Calculated results with some random noise added

[approximate DFT-HSE06] monoclinic hafnia, Ba–In defect pair (BaHf–InHf) (remark: the host may rearrange around Ba_Hf–In_Hf(0); the host may rearrange around Ba_Hf(+1); a lower state of Ba_Hf(+1) may be missing): binding energy Eb for (Ba_Hf-In_Hf)⁰ from Ba_Hf⁺¹ + In_Hf⁻¹ (energy cost of separating the pair) = 0.73 eV